| formula | symmetry | method | room-temperature resistivity [micro-ohm cm] |
|---|---|---|---|
| ordered Y2Mg0.125Zn0.875Se | R3m | ML-r²SCAN | 130 |